Ta$_3$YO$_6$ in P1, no. 1 / ML-HSE06 / predicted band-gap energy: 1.6 eV
K3Lu2ScSe6 in C2/m / ML-HSE06 / predicted band-gap energy: 2.7 eV